# Values estimated by a neural network for known or invented materials

At the ML-HSE06 on a learned potential's paths level, migration of the radium vacancy in Ra₃Sc₂O₅Se (P4/mmm) (ion charge: 2, path: the easiest) shows a migration barrier of 2.04 eV.
According to ML-r²SCAN on a learned potential's paths, migration of the barium vacancy in Ba₂O(SO₄) (I4/mcm) (ion charge: 2, path: the easiest) has a migration barrier of 0.98 eV.
According to ML-r²SCAN on a learned potential's paths, migration of the indium vacancy in In₅Zn₂ (Ibam) (path: the easiest) has a migration barrier of 0.25 eV.
At the ML-r²SCAN on a learned potential's paths level, interstitial sodium diffusion in Na₃AsN (Pm3̄m) (ion charge: 2, path: the easiest) shows a migration barrier of 0.11 eV.
At the ML-r²SCAN on a learned potential's paths level, interstitial zinc diffusion in ordered Mg₀.₂₅Zn₀.₇₅ (Pm3̄m) (path: the easiest) shows a migration barrier of 0.01 eV.
According to ML-HSE06 on a learned potential's paths, O migration by the interstitial mechanism in SrB2O6 (P-31m) (path: the easiest) has a migration barrier of 1.11 eV.
According to ML-HSE06 on a learned potential's paths, migration of the fluorine vacancy in nickel fluoride (NiF₂) (I4₁/amd) (ion charge: -1, path: the easiest) has a migration barrier of 0.63 eV.
At the ML-HSE06 on a learned potential's paths level, migration of the carbon vacancy in C₁₁H₁₃NO (P2₁) (ion charge: 2, path: the easiest) shows a migration barrier of 0.93 eV.
At the ML-r²SCAN on a learned potential's paths level, migration of the magnesium vacancy in MgN₄ (P2₁/c) (ion charge: 2, path: the easiest) shows a migration barrier of 1.45 eV.
According to ML-r²SCAN on a learned potential's paths, migration of the oxygen vacancy in ordered Ba₀.₂₅Sr₀.₇₅RuO₃ (P2₁/c) (ion charge: -2, path: the easiest) has a migration barrier of 1.52 eV.
At the ML-HSE06 on a learned potential's paths level, migration of the aluminum vacancy in ordered Al₀.₅Ga₀.₅P (R32) (ion charge: 3, path: the easiest) shows a migration barrier of 1.28 eV.
At the ML-r²SCAN+U on a learned potential's paths level, migration of the scandium vacancy in Sc₂V₂O₇ (P1̄) (ion charge: 2, path: the easiest) shows a migration barrier of 1.72 eV.
At the ML-r²SCAN on a learned potential's paths level, interstitial mercury diffusion in Ti₅HgB₈ (R3̄m) (path: the easiest) shows a migration barrier of 0.47 eV.
At the ML-HSE06 on a learned potential's paths level, interstitial scandium diffusion in La₄Sc₃TaSb₅Rh₂ (F4̄3m) (path: the easiest) shows a migration barrier of 0.90 eV.
At the ML-HSE06 on a learned potential's paths level, migration of the lutetium vacancy in pyrochlore Lu₂Mn₂O₇ (ion charge: 3, path: the easiest) shows a migration barrier of 2.65 eV.
According to ML-r²SCAN on a learned potential's paths, migration of the yttrium vacancy in YMgInGe₂ (P3m1) (path: the easiest) has a migration barrier of 2.11 eV.